Estimates, from a fitted model

Columns: ML-estimated electrical resistivity [μΩ cm]; ML-estimated volume per atom V₀ [Å³]
Gd2NiMg4Ge2, 87 20.9
BaFeSi, 280 25.4
LuCo2Ge2, 30.8 15.48
BaFeNiSb2 [I4/mmm], 86 23.6
Ta0.25La0.75C2, 84 14.82
Li2Fe, 30.3 15.94
MoFeAs, 288 13.57
Ni4CrAu, 32.5 12.27
TaP0.99Sb0.01, 75 15.74
NiAs0.4P0.6, 56 13.28
Ti2P3, 134 15.41
TiFe2Ge2 [I4/mmm], 173 13.77
Y2Co4NiGe2, 88 15.21
CaCo3Si, 70 14.23
Mn5Si0.2Ge0.8B2, 160 10.53
VNb3, 35.6 17.16
Pr(Sn3Ru)4, 181 21.9
SrZn2Ge1.66Si0.34, 58 20.3
Pr2Cu4SbP4, 59 18.03
La4Co2NiGe4, 149 21.5
Ni0.88Sb0.12, 24.7 11.81
SrCr2P2, 51 18.16
Ti2Se2O, 331 17.77
VAlMn, 75 13.51